Rough figures, taken from calculations and perturbed at random

{"compound": "HfO2", "space_group": "P21/c", "system": "vacancy-mediated niobium diffusion, monoclinic, on Hf's site, paired with a vacancy of Hf, charge -3", "method": "approximate r2SCAN", "rate-limiting migration barrier (along [0 0 1]) [eV]": 3.44}
{"compound": "SiGe", "space_group": "F-43m", "system": "+1 state of interstitially diffusing Zr, ordered zinc-blende, unpaired electrons: 3", "method": "approximate r2SCAN", "remark": "If the spin changes on the way, to 1 unpaired electrons, the barrier in r2SCAN could be as low as 1.99 eV; If the spin changes on the way, to 1 unpaired electrons, the barrier in HSE06 could be as low as 2.05 eV", "activation energy for migration (in all three dimensions) [eV]": 2.43}
{"compound": "GaN", "space_group": "P63mc", "system": "+1 state of Au in interstitial configuration, wurtzite", "method": "approximate r2SCAN", "migration barrier (within the (0 0 1) plane) [eV]": 1.06}
{"compound": "WSe2", "space_group": "P63/mmc", "system": "Ag migration by the interstitial mechanism, bulk 2H, charge +1", "method": "approximate r2SCAN", "diffusion barrier (within the (0 0 1) plane) [eV]": 0.75}